Estimated by a model fitted to DFT

crystal & theory & remark & work of interfacial separation [J/m2] \\
\hline
BaHI(001)/InSe(0001) [P63/mmc] junction & surrogate r²SCAN+rVV10 & - & 0.2 \\
I4/mmm TiH2(101) on P63/mmc Tb(10-10) & surrogate r²SCAN+rVV10 & - & 2.3 \\
NbSb2(001)/Ca2SiO4(010) junction & surrogate r²SCAN+rVV10 & this method failed a lab check: work of separation & 1.4 \\
Sn(110)/LaAsTe(101) junction & surrogate r²SCAN+rVV10 & this method failed a lab check: work of separation & 0.9 \\
Tl2O(0001)/InF3(0001) junction & surrogate r²SCAN+rVV10 & - & 0.4 \\
BaAgP(0001)/YOF(0001) junction & surrogate r²SCAN+rVV10 & - & 0.4 \\
Pd2B(110)/TaN(10-10) [P-6m2] junction & surrogate r²SCAN+rVV10 & - & 1.5 \\
P6/mmm TaB2(10-11) on Pm-3m TmAu(111) & surrogate r²SCAN+rVV10 & - & 2.6 \\